Estimated by a model fitted to DFT

ML-DFT-HSE06 run on 3C-SiC, vacancy-mediated vanadium diffusion on the Si sublattice, charge state -2 finished: migration barrier = 3.96 eV
ML-predicted r2SCAN run on ZrO2, Al_Zr bound to a nearest-neighbour Zr vacancy [-5], monoclinic finished: migration barrier = 2.21 eV
ML-r2SCAN run on Al2O3, interstitial Cr, q = +2, corundum finished: migration barrier = 3.93 eV